Estimated by a model fitted to DFT

{"compound": "zircon-type CaCrO₄ (100) covered by fluorite-type DyH₂ (111)", "method": "ML-r2SCAN+rVV10", "remark": "this method failed a lab check: work of separation", "work of separation [J/m2]": 2}
{"compound": "monoclinic Y₂GeO₅ (110) covered by orthorhombic Mo₂C (111)", "method": "ML-r2SCAN+rVV10", "remark": "this method failed a lab check: work of separation", "work of separation [J/m2]": 2.1}
{"compound": "Pcca BiGaO3(010) on Fm-3m Rb2S(111)", "method": "ML-r2SCAN+rVV10", "work of separation [J/m2]": 0.8}
{"compound": "hexagonal Ti (101̄0) covered by hexagonal Hf₂S (101̄0)", "method": "ML-r2SCAN+rVV10", "work of separation [J/m2]": 3.4}
{"compound": "Ir (001) on a NaF (110) (rock salt type) substrate", "method": "ML-r2SCAN+rVV10", "remark": "this method failed a lab check: a work of adhesion's change between two substrates", "work of separation [J/m2]": 0.7}
{"compound": "orthorhombic PbO (100) covered by monoclinic Ta₆S (100)", "method": "ML-r2SCAN+rVV10", "remark": "this method failed a lab check: work of separation", "work of separation [J/m2]": 1}
{"compound": "rhombohedral NaHoS₂ (0001) covered by hexagonal Ru (0001)", "method": "ML-r2SCAN+rVV10", "remark": "this method failed a lab check: work of separation", "work of separation [J/m2]": 0.5}
{"compound": "CuZn(110) on Ta-ended Ta2N(10−11) (ε-Fe2N structure)", "method": "ML-r2SCAN+rVV10", "remark": "this method has passed no lab check, and failed one on pairs that react", "work of separation [J/m2]": 3.8}
{"compound": "cubic Li₂Te (110) covered by scheelite ZrGeO₄ (112)", "method": "ML-r2SCAN+rVV10", "work of separation [J/m2]": 1}
{"compound": "Pm-3m TiIr3(111) on P-31m PbSb2O6(11-20)", "method": "ML-r2SCAN+rVV10", "remark": "this method failed a lab check: work of separation", "work of separation [J/m2]": 2.6}
{"compound": "TiO₂ (101) (I4₁/amd) covered by bcc Cr (110)", "method": "ML-r2SCAN+rVV10", "remark": "this method failed a lab check: work of separation", "work of separation [J/m2]": 2.2}
{"compound": "Pm-3m Ni3Si(110) on Pm-3m CsAu(110)", "method": "ML-r2SCAN+rVV10", "remark": "this method failed a lab check: work of separation", "work of separation [J/m2]": 1.7}
{"compound": "I4/mcm Hf2Si(001) on F-43m AgI(100)", "method": "ML-r2SCAN+rVV10", "remark": "this method failed a lab check: work of separation", "work of separation [J/m2]": 2.1}
{"compound": "tetragonal SrNb₄O₆ (001) covered by tetragonal TaMoN (001)", "method": "ML-r2SCAN+rVV10", "work of separation [J/m2]": 1.9}
{"compound": "cubic Ba₃SnO (100) covered by hexagonal Ti (0001)", "method": "ML-r2SCAN+rVV10", "work of separation [J/m2]": 2}
{"compound": "P63/mmc Ti3Al(0001) on P3121 GaPO4(0001)", "method": "ML-r2SCAN+rVV10", "remark": "this method failed a lab check: work of separation", "work of separation [J/m2]": 2.9}
{"compound": "Cu3Au-type NbIr₃ (100) covered by full-Heusler Co₂FeAl (110)", "method": "ML-r2SCAN+rVV10", "work of separation [J/m2]": 5.3}
{"compound": "Fm-3m LuS(100) on P-3m1 Rb2PtC2(10-10)", "method": "ML-r2SCAN+rVV10", "remark": "this method failed a lab check: work of separation", "work of separation [J/m2]": 0.2}
{"compound": "Li (110) on a Ni₂B (112) (CuAl2 type) substrate", "method": "ML-r2SCAN+rVV10", "remark": "this method has passed no lab check, and failed one on pairs that react", "work of separation [J/m2]": 2.8}
{"compound": "α-W (110) covered by hexagonal Ru₇B₃ (101̄0)", "method": "ML-r2SCAN+rVV10", "work of separation [J/m2]": 5.7}
{"compound": "matlockite-type NdOCl (001) covered by monoclinic Pt₃Si (111̄)", "method": "ML-r2SCAN+rVV10", "remark": "this method failed a lab check: work of separation", "work of separation [J/m2]": 0.5}
{"compound": "rhombohedral AgScO₂ (0001) covered by hexagonal WSe₂ (0001)", "method": "ML-r2SCAN+rVV10", "work of separation [J/m2]": 0.9}
{"compound": "cubic Cs₂GeF₆ (111) covered by hexagonal Sm (0001)", "method": "ML-r2SCAN+rVV10", "remark": "this method failed a lab check: work of separation", "work of separation [J/m2]": 0.4}
{"compound": "cubic PbS (111) covered by pyrochlore Bi₂Ru₂O₇ (111)", "method": "ML-r2SCAN+rVV10", "remark": "this method failed a lab check: work of separation", "work of separation [J/m2]": 0.6}
{"compound": "Cmc21 Cs2S3(110) on I4/mmm Bi2O2Se(112)", "method": "ML-r2SCAN+rVV10", "work of separation [J/m2]": 0.4}
{"compound": "Pb (111) on a Li₂CO₃ (001) (zabuyelite type) substrate", "method": "ML-r2SCAN+rVV10", "remark": "this method failed a lab check: a work of adhesion's change between two substrates", "work of separation [J/m2]": 0.3}
{"compound": "P6/mmm YSi2(11-20) on F-43m BN(110)", "method": "ML-r2SCAN+rVV10", "remark": "this method failed a lab check: work of separation", "work of separation [J/m2]": 0.9}
{"compound": "orthorhombic Rh₂S₃ (100) covered by cubic TaC (100)", "method": "ML-r2SCAN+rVV10", "remark": "this method failed a lab check: work of separation", "work of separation [J/m2]": 1.5}
{"compound": "tetragonal Sm₂O₂Te (103) covered by tetragonal CuInSe₂ (110)", "method": "ML-r2SCAN+rVV10", "work of separation [J/m2]": 0.6}
{"compound": "Fm-3m TaC(100) on Im-3m Nb(100)", "method": "ML-r2SCAN+rVV10", "work of separation [J/m2]": 5.1}
{"compound": "L21 Co₂MnSn (111) covered by monoclinic Ta₂Te₃ (201̄)", "method": "ML-r2SCAN+rVV10", "work of separation [J/m2]": 1.6}
{"compound": "tetragonal CdSnP₂ (110) covered by fcc Cu (110)", "method": "ML-r2SCAN+rVV10", "remark": "this method failed a lab check: work of separation", "work of separation [J/m2]": 1.9}